crystal; space group; functional; effective hole mass [m0]
AlYSe3; #214; ML-r2SCAN+rVV10; 1.30